Surrogate-model predictions

ML-predicted r2SCAN+rVV10 predicts that Fdd2 Au2O3(110) on Cmcm DyCl3(010) has a work of separation per unit area of 0.92 J/m².